Output of a DFT surrogate for possibly hypothetical materials:

[ML-r²SCAN shifted to the HSE06 gap] Hf3SnO8 (P1): onset of direct absorption at 10 per μm = 6.05 eV
[ML-r²SCAN+U+rVV10 shifted to the HSE06 gap] Cl24Co6K9Na2Tl (P21/c): onset of direct absorption at 10 per μm = 4.61 eV
[ML-r²SCAN shifted to the HSE06 gap] lead tin fluoride (P4/nmm): onset of direct absorption at 10 per μm = 4.66 eV
[ML-r²SCAN+rVV10 shifted to the HSE06 gap] GdI6K3 (C2): onset of direct absorption at 10 per μm = 5.13 eV
[ML-r²SCAN shifted to the HSE06 gap] Rb3NdTa10O28 (P-6c2): onset of direct absorption at 10 per μm = 5.20 eV
[ML-r²SCAN+rVV10 shifted to the HSE06 gap] C4H6NiN8 (P21/c): onset of direct absorption at 10 per μm = 4.71 eV
[ML-r²SCAN+rVV10 shifted to the HSE06 gap] C18H22MgO14 (Cc): onset of direct absorption at 10 per μm = 4.18 eV
[ML-r²SCAN shifted to the HSE06 gap] Ge2InKO6 (C2/c): onset of direct absorption at 10 per μm = 5.54 eV
[ML-r²SCAN+rVV10 shifted to the HSE06 gap] KAcCeTlSe4 (P2/m): onset of direct absorption at 10 per μm = 4.74 eV
[ML-r²SCAN+U shifted to the HSE06 gap] CsNa6MgCr4F21 (Cm): onset of direct absorption at 10 per μm = 7.85 eV
[ML-r²SCAN+U shifted to the HSE06 gap] AsCrO6Sr2 (C2/m): onset of direct absorption at 10 per μm = 4.89 eV
[ML-r²SCAN+U+rVV10 shifted to the HSE06 gap] Br5Cs2SU (I4mm): onset of direct absorption at 10 per μm = 3.29 eV
[ML-r²SCAN+rVV10 shifted to the HSE06 gap] CsGa2I4Tl (P2/m): onset of direct absorption at 10 per μm = 3.39 eV
[ML-r²SCAN shifted to the HSE06 gap] F5KNaY (C2/c): onset of direct absorption at 10 per μm = 9.69 eV
[ML-r²SCAN shifted to the HSE06 gap] Na2Re3S6 (C2/c): onset of direct absorption at 10 per μm = 2.78 eV
[ML-r²SCAN shifted to the HSE06 gap] Ba4Ir3O12U (R-3m): onset of direct absorption at 10 per μm = 2.27 eV